Machine-learning estimates, not calculations

With surrogate HSE06, we obtain for migration of interstitial Nb in Al2O3 (space group C2/m) (θ-phase, charge +2) a migration barrier of 1.37 eV.
With ML-HSE06, we obtain for Al at a C site next to substitutional Cl on the C sublattice in 4H-SiC (remark: shallow levels aren't counted) a ε(+1/0) − E_V of 2.5 eV.
With ML-estimated HSE06, we obtain for an O interstitial beside As substituting for Hf in monoclinic HfO2 a charge-neutral pair binding energy of 1.25 eV.
Calculations on Ti on In's site next to interstitial Fe in bixbyite In2O3 with ML-estimated HSE06 (remark: shallow levels aren't counted) yield an energy of the +3/+2 transition above the valence band top of 1.67 eV.
With estimated HSE06, we obtain for Be at a site normally held by Si and the P-on-Si substitution side by side in alpha-quartz SiO2 a binding energy evaluated at the conduction band's bottom of -0.74 eV.
With surrogate HSE06, we obtain for a single Sr atom replacing Ti paired with Y occupying one Ti site at nearest-neighbour distance in anatase TiO2 a binding energy (attraction positive) for Sr_Ti(0) + Y_Ti(0) → Sr_Ti–Y_Ti(0) of 0.22 eV.
Calculations on C migration by the vacancy mechanism in BeO (space group P63mc) (wurtzite, on O's site, paired with a vacancy of O, charge 0) with ML-predicted HSE06 yield a migration barrier of 3.1 eV.
Calculations on the nearest-neighbour pair of Mn at an interstitial site and the V_O defect in monoclinic ZrO2 with estimated HSE06 yield a complex binding energy for total charge +5 of -0.63 eV.
With surrogate HSE06, we obtain for Nb in place of one Mo atom paired with a Li atom at an interstitial site in 2H-MoS2 (space group P63/mmc) an equilibrium binding energy at the valence band's top of 0.37 eV.
With ML-r2SCAN, we obtain for diffusing N interstitials in the -1 charge state in SnO2 (space group P42/mnm) (rutile) a migration barrier of 1.59 eV.
With surrogate HSE06, we obtain for Al on Mg's site next to interstitial Cl in MgO (space group Fm-3m) (remark: shallow levels aren't counted) a transition level for +1/0 relative to the VBM of 3.81 eV.
With estimated HSE06, we obtain for Se on the O sublattice in the first coordination shell of substitutional Ca on the Ga site in β-Ga2O3 (space group C2/m) a binding energy for Ca_Ga(-1) + Se_O(+4) → Ca_Ga–Se_O(+3) of 2.07 eV.
Calculations on the +5 state of the interstitial As atom in GeO2 (α-quartz) with ML-predicted r2SCAN yield an activation energy for migration of 1.47 eV.
With ML-predicted HSE06, we obtain for the Na_Si-N_i complex in β-Si3N4 a charge-neutral pair binding energy of 3.51 eV.
With ML-predicted HSE06, we obtain for Be on Ga's site next to interstitial vanadium (V, which isn't a vacancy) in wurtzite GaN (space group P63mc) an association energy (> 0 is attractive) for Be$_{Ga}$[-1] + vanadium$_{i}$[+3] ⇌ (Be$_{Ga}$–vanadium$_{i}$)[+2] of 2.74 eV.
With surrogate HSE06, we obtain for the nearest-neighbour pair of Ga at a site normally held by Si and Be on the Si sublattice in zinc-blende SiGe (space group F-43m) (an ordered alloy) (remark: shallow levels aren't counted) a depth of the -2/-3 level below the CBM of 0.72 eV.
With ML-estimated HSE06, we obtain for the 1NN complex of Y on the Ce sublattice with an extra Cu atom between lattice sites in cubic CeO2 (remark: shallow levels aren't counted) a transition level above valence band (+1/0) of 2.04 eV.
Calculations on La on Cu's site next to Zr on Cu's site in cuprite Cu2O with ML-predicted HSE06 yield a binding energy of the complex formed via La_Cu(+1) + Zr_Cu(+1) → La_Cu–Zr_Cu(+2) of 0.01 eV.
Calculations on a nearest-neighbor pair of interstitial Cr and Sb replacing a Si atom in diamond cubic Si (space group Fd-3m) with ML-estimated HSE06 (remark: shallow levels aren't counted) yield a transition level above valence band (+2/+1) of 0.7 eV.
Calculations on the nearest-neighbour configuration of the Be_B substitutional defect and the Li_i defect in cubic BN with estimated HSE06 yield a binding energy (attraction positive) for Be_B(-1) + Li_i(+1) → Be_B–Li_i(0) of 1.25 eV.
With ML-estimated HSE06, we obtain for the nearest-neighbour configuration of the Si_Zr substitutional defect and La occupying one Hf site in Hf0.5Zr0.5O2 in hafnia's polar orthorhombic form, with Hf and Zr in alternate (001) planes (remark: shallow levels aren't counted) a thermodynamic charge transition level (+2/+1) from the valence band of 0.47 eV.
Calculations on the +1 state of interstitial Br in WS2 (space group P63/mmc) (bulk 2H) with surrogate HSE06 yield a migration barrier of 0.63 eV.
With ML-estimated r2SCAN, we obtain for interstitial B diffusion in GaSb (space group F-43m) (zinc-blende, charge +3) a long-range migration barrier of 0.85 eV.
With surrogate r2SCAN, we obtain for substitutional Zr on the Cd sublattice diffusing with a Cd vacancy in charge state 0 in CdTe (zinc-blende) a long-range migration barrier of 1.34 eV.